Machine-learning estimates for real and hypothetical materials.

Calculations on a (10-11)-oriented surface of N₃SrZr₂ (P6₃/mmc, no. 194) with an ML model of the study of adsorption in HSE06+D4 (starting from r²SCAN+rVV10's structures) yield a HSE06-D4 adsorption energy of HCOO of -3.78 eV.

With ML-r2SCAN, we obtain for a (001)-oriented surface of Ca₂InS₄ (P-1, no. 2) (from the bulk band edges) an ionization potential (IP) of 5.39 eV.

With ML-r²SCAN+rVV10, we obtain for BeCl₄Li₂ (Pmn2₁, no. 31) an average electron effective mass of 0.48 mₑ.

With ML-HSE06, we obtain for a (001)-oriented surface of BaGeMnS₄ (Fdd2, no. 43) (from the bulk band edges) an ionization potential (IP) of 6.42 eV.

Calculations on Cr₄Mg₉S₁₄Se₃Si (C2, no. 5) with ML-r2SCAN yield a hole effective mass mp* of 4.2 mₑ.

Calculations on Bi₂O₁₄STe₄ (P-1, no. 2) with ML-HSE06 yield a predicted band gap of 4.37 eV.

With ML-r2SCAN, we obtain for Ba in Al at 700 K a GB segregation free energy of -2.22 eV.

With ML-HSE06, we obtain for C13H11N3O7 (P21) a predicted band gap of 3.05 eV.

With ML-r²SCAN+rVV10 with HSE06 band edges, we obtain for 1L SnS₂ in contact with graphite (remark: this method failed a lab check) an Ec − EF at the interface of 0.25 eV.

Calculations on Ca₂IrSb₆Sn (R-3, no. 148) with ML-HSE06 yield a predicted band gap of 0.00 eV.

Calculations on Ca migration by the interstitial mechanism in CaHgGe (P4mm) (path: the easiest) with ML-r²SCAN on a learned potential's paths yield a migration barrier of 0.51 eV.

Calculations on the Ir(111)/olivine-type BeAl₂O₄(100) interface with ML-r²SCAN+rVV10 (remark: this method failed a lab check) yield an interface separation energy of 1.52 J/m^2.